compound	theory	remark	result
orthorhombic Sr<sub>2</sub>Nb<sub>2</sub>O<sub>7</sub>(010)/orthorhombic ZnGeN<sub>2</sub>(100)	ML-r²SCAN+rVV10 with HSE06 band edges	-	valence-band offset (Sr<sub>2</sub>Nb<sub>2</sub>O<sub>7</sub> minus ZnGeN<sub>2</sub>) -2.11 eV
R-3m Sr2NBr(0001) on Ibam Na3AgO2(001)	ML-r²SCAN+rVV10 with HSE06 band edges	-	valence-band offset (Sr<sub>2</sub>NBr minus Na<sub>3</sub>AgO<sub>2</sub>) -1.93 eV
cubic ZnSe(100)/trigonal BaMg<sub>2</sub>Bi<sub>2</sub>(0001), lattice match 2	ML-r²SCAN+rVV10 with HSE06 band edges	-	valence-band offset (ZnSe minus BaMg<sub>2</sub>Bi<sub>2</sub>) -1.49 eV
monoclinic ZnWO<sub>4</sub>(111)/hexagonal WSe<sub>2</sub>(0001)	ML-r²SCAN+rVV10 with HSE06 band edges	-	valence-band offset (ZnWO<sub>4</sub> minus WSe<sub>2</sub>) -3.20 eV
fluorite CaF<sub>2</sub>(110)/orthorhombic InS(100)	ML-r²SCAN+rVV10 with HSE06 band edges	-	valence-band offset (CaF<sub>2</sub> minus InS) -1.87 eV
orthorhombic Rb<sub>2</sub>PtS<sub>2</sub>(011)/orthorhombic Ta<sub>3</sub>N<sub>5</sub>(110)	ML-r²SCAN+rVV10 with HSE06 band edges	-	valence-band offset (Rb<sub>2</sub>PtS<sub>2</sub> minus Ta<sub>3</sub>N<sub>5</sub>) 0.73 eV
rhombohedral InSe(0001)/tetragonal AgTcO<sub>4</sub>(001)	ML-r²SCAN+rVV10 with HSE06 band edges	-	valence-band offset (InSe minus AgTcO<sub>4</sub>) 1.69 eV
tetragonal Nd<sub>2</sub>O<sub>2</sub>Te(103)/tetragonal HfO<sub>2</sub>(100), lattice match 2	ML-r²SCAN+rVV10 with HSE06 band edges	4f levels left out	valence-band offset (Nd<sub>2</sub>O<sub>2</sub>Te minus HfO<sub>2</sub>) 3.10 eV
P63/mmc Li3P(10-11) on F-43m TiPtGe(110)	ML-r²SCAN+rVV10 with HSE06 band edges	-	valence-band offset (Li<sub>3</sub>P minus TiPtGe) -0.79 eV
orthorhombic Sr<sub>2</sub>Ge(001)/orthorhombic Y<sub>3</sub>GaO<sub>6</sub>(110)	ML-r²SCAN+rVV10 with HSE06 band edges	-	valence-band offset (Sr<sub>2</sub>Ge minus Y<sub>3</sub>GaO<sub>6</sub>) 4.19 eV
orthorhombic PdSe<sub>2</sub>(001)/fluorite-type HgF<sub>2</sub>(110), lattice match 2	ML-r²SCAN+rVV10 with HSE06 band edges	-	valence-band offset (PdSe<sub>2</sub> minus HgF<sub>2</sub>) 2.01 eV
P-4m2 HgCdTe2(112) [zincblende (110)] on Ibam Ba2ZnSb2(010)	ML-r²SCAN+rVV10 with HSE06 band edges	-	valence-band offset (HgCdTe<sub>2</sub> minus Ba<sub>2</sub>ZnSb<sub>2</sub>) -0.58 eV
F-43m GaSb(110) on Pnma PbBr2(101)	ML-r²SCAN+rVV10 with HSE06 band edges	-	valence-band offset (GaSb minus PbBr<sub>2</sub>) 2.75 eV
rhombohedral Ba<sub>3</sub>Nb<sub>2</sub>O<sub>8</sub>(01-12)/cubic RuS<sub>2</sub>(100)	ML-r²SCAN+rVV10 with HSE06 band edges	-	valence-band offset (Ba<sub>3</sub>Nb<sub>2</sub>O<sub>8</sub> minus RuS<sub>2</sub>) -1.96 eV
trigonal SnS<sub>2</sub>(0001)/monoclinic NdSe<sub>2</sub>(100)	ML-r²SCAN+rVV10 with HSE06 band edges	4f levels left out	valence-band offset (SnS<sub>2</sub> minus NdSe<sub>2</sub>) -1.79 eV
cubic Rb<sub>2</sub>TeCl<sub>6</sub>(110)/hexagonal MoTe<sub>2</sub>(0001)	ML-r²SCAN+rVV10 with HSE06 band edges	-	valence-band offset (Rb<sub>2</sub>TeCl<sub>6</sub> minus MoTe<sub>2</sub>) -1.86 eV
I-42d CdSnP2(101) on Pnma YAlO3(100)	ML-r²SCAN+rVV10 with HSE06 band edges	-	valence-band offset (CdSnP<sub>2</sub> minus YAlO<sub>3</sub>) 3.23 eV
P63/mmc Li3P(10-10) on P63/mmc MoS2(0001)	ML-r²SCAN+rVV10 with HSE06 band edges	-	valence-band offset (Li<sub>3</sub>P minus MoS<sub>2</sub>) 0.81 eV
F-43m TiPtGe(110) on Pnma CaZrO3(010), fit 2	ML-r²SCAN+rVV10 with HSE06 band edges	-	valence-band offset (TiPtGe minus CaZrO<sub>3</sub>) 3.50 eV
C2/c SrGeO3(11-1) on P63/mmc AgCoO2(0001)	ML-r²SCAN+rVV10 with HSE06 band edges	-	valence-band offset (SrGeO<sub>3</sub> minus AgCoO<sub>2</sub>) -2.88 eV
cubic Mg<sub>3</sub>NF<sub>3</sub>(100)/M'-GdTaO<sub>4</sub>(001)	ML-r²SCAN+rVV10 with HSE06 band edges	4f levels left out	valence-band offset (Mg<sub>3</sub>NF<sub>3</sub> minus GdTaO<sub>4</sub>) 1.60 eV
I-42d CuGaS2(110) on R-3m RbErO2(10-14)	ML-r²SCAN+rVV10 with HSE06 band edges	4f levels left out	valence-band offset (CuGaS<sub>2</sub> minus RbErO<sub>2</sub>) 0.98 eV
tetragonal NbO<sub>2</sub>(100)/orthorhombic Ta<sub>3</sub>N<sub>5</sub>(001)	ML-r²SCAN+rVV10 with HSE06 band edges	-	valence-band offset (NbO<sub>2</sub> minus Ta<sub>3</sub>N<sub>5</sub>) 0.83 eV
orthorhombic FeSe<sub>2</sub>(001)/cubic MgAl<sub>2</sub>O<sub>4</sub>(111)	ML-r²SCAN+rVV10 with HSE06 band edges	-	valence-band offset (FeSe<sub>2</sub> minus MgAl<sub>2</sub>O<sub>4</sub>) 2.46 eV